Calculated results with some random noise added

{"formula": "hexagonal BN", "case": "Be-vacancy pair (BeB–VB)", "xc": "approximate HSE06", "remark": "Be_B–v_B can rearrange into a lower defect", "transition level above valence band (-1/-2) [eV]": 3.38}
{"formula": "Si", "case": "B-Zn pair (BSi–ZnSi)", "xc": "approximate HSE06", "binding energy (positive if they attract) (B_Si(-1) + Zn_Si(+1) → B_Si–Zn_Si(0)) [eV]": 0.22}
{"formula": "orthorhombic HfO₂", "sg": "#29", "case": "Mg-Y pair (MgHf–YHf)", "xc": "approximate HSE06", "remark": "the host may rearrange around Mg_Hf(+1); the host may rearrange around Y_Hf(+1)", "binding energy (positive if they attract) (Fermi level at the host's own trapped hole's level) [eV]": 0.42}
{"formula": "zinc-blende Si₀.₅Ge₀.₅", "case": "vacancy-H pair (V_Si–Hᵢ), atomically ordered alloy", "xc": "approximate HSE06", "binding energy (positive if they attract) (v_Si(-2) + H_i(-1) → v_Si–H_i(-3)) [eV]": 1.14}